# Output of a DFT surrogate (not first-principles results)

the a-Al0.7Ga0.3O1.09N0.27/GaN heterojunction was studied in ML-r²SCAN with hybrid band edges (remark: a learned potential made the glass; this method failed a lab check), where its conduction-band offset ΔEc (barrier for electrons) equals 1.4 eV.

glassy germanium-silicon-sulfur (7 at.% Ge, 69 at.% Si and 24 at.% S) was studied in an ML model of a learned potential, where its mass density ρm equals 3.2 g/cm^3.

a trigonal Ni-Pt-Zn compound NiPt3Zn6(02-21) slab in P-3m1 was studied in ML-DFT-r2SCAN, where its meta-GGA (r2SCAN) adsorption energy for *O equals 0.3 eV.

Within ML-r²SCAN+rVV10, an orthorhombic scandium aluminum carbide ScAl3C3(011) slab in Pnma is found to have an ionization energy of 4.2 eV.

Within ML-r²SCAN+rVV10, amorphous Sb41W24Zr18Sn17 oxide (remark: a learned potential made the glass) is found to have a Young's modulus of 74 GPa.

Within ML-r²SCAN+rVV10, glassy lanthanum-selenium-sulfur (28 at.% La, 44 at.% Se and 28 at.% S) (remark: a learned potential made the glass) is found to have a Young's modulus of 40 GPa.

Within ML-r²SCAN and HSE06, orthorhombic sodium scandium zirconium oxide NaScZrO4 in Pmc2_1 is found to have an ε_inf of 3.7.

Within ML-r²SCAN, quasi-harmonic to first order, tetragonal SrLi3Bi3H6PbO14 in I-4 is found to have a direction-averaged linear expansion coefficient αL(300 K) computed with the r2SCAN functional of 17 10⁻⁶/K.